Machine-learning estimates, not calculations

crystal; symmetry; case; functional; remark; result
diamond (carbon); -; substitutional Cl next to substitutional As; ML-estimated HSE06; -; complex binding energy for Fermi level at the valence band maximum (energy cost of separating the pair) -3.13 eV
anatase (titanium(IV) oxide); -; missing Ti atom next to a substitutional Re impurity at the Ti site; surrogate HSE06; -; complex binding energy for Re(Ti)•• + v(Ti)′′′′ ⇌ (Re(Ti)–v(Ti))′′ (energy cost of separating the pair) 1.19 eV
4H-carborundum; P6₃mc, #186; substitutional As impurity at the C site next to a substitutional Al impurity at the Si site; ML-HSE06; -; complex binding energy for Al(Si)′ + As(C)• ⇌ (Al(Si)–As(C))× (energy cost of separating the pair) 0.53 eV
ZnTe (zinc telluride); -; diffusion of interstitial Mo, q = 0; surrogate r2SCAN; -; migration barrier 1.03 eV
Ge (germanium); -; substitutional F next to substitutional Al; surrogate HSE06; shallow levels aren't counted; (0/+1) charge transition level above the VBM 0.32 eV
Si (elemental silicon); -; Cr interstitial next to substitutional Se; ML-estimated HSE06; shallow levels aren't counted; (+1/+2) charge transition level above the VBM 0.23 eV
bixbyite scandium sesquioxide; -; diffusion of interstitial Pt, q = +2; ML-predicted r2SCAN; -; migration barrier 1.89 eV
α-Al2O3; R-3c; interstitial K next to interstitial N; ML-estimated HSE06; shallow levels aren't counted; (0/+1) charge transition level below the CBM 5 eV
GaAs (gallium monoarsenide); -; substitutional Si impurity at the As site next to a substitutional Sc impurity at the Ga site; ML-HSE06; -; complex binding energy for Sc(Ga)× + Si(As)′ ⇌ (Sc(Ga)–Si(As))′ (energy cost of separating the pair) -0.11 eV
CuAu-I ordered InGaAs₂; -; Cr interstitial next to a substitutional Ca impurity at the In site, modeled as an ordered alloy; ML-HSE06; shallow levels aren't counted; (0/+1) charge transition level above the VBM 0.46 eV
GeO2; P42/mnm; S migration by the interstitial mechanism, rutile, charge 0; ML-predicted r2SCAN; -; migration barrier 0.82 eV
zircon-type hafnium(IV) silicate; -; N interstitial next to a substitutional In impurity at the Hf site; ML-HSE06; -; complex binding energy for In(Hf)′ + Nᵢ× ⇌ (In(Hf)–Nᵢ)′ (energy cost of separating the pair) 0.12 eV
wurtzite BeO; P63mc; interstitial C next to interstitial F; ML-HSE06; -; complex binding energy for Cᵢ••• + Fᵢ× ⇌ (Cᵢ–Fᵢ)••• (energy cost of separating the pair) 3.13 eV
c-diindium trioxide; -; Fe interstitial next to a substitutional W impurity at the In site; ML-HSE06; -; complex binding energy for W(In)••• + Feᵢ× ⇌ (W(In)–Feᵢ)••• (energy cost of separating the pair) 0.09 eV
AlAs (aluminium arsenide); -; v(Al)-mediated W(Al) diffusion, q = -2; ML-predicted r2SCAN; -; migration barrier 2.18 eV
antiferrodistortive strontium titanium trioxide; -; Li interstitial next to a substitutional Ba impurity at the Ti site; ML-predicted HSE06; -; complex binding energy for neutral defects (energy cost of separating the pair) 2.12 eV